Estimated by a model fitted to DFT

| compound | case | method | binding energy (attraction positive) for B_Hf(-1) + Fe_i(0) → B_Hf–Fe_i(-1) [eV] |
|---|---|---|---|
| monoclinic HfO2 | B on Hf's site next to interstitial Fe | surrogate HSE06 | 1.48 |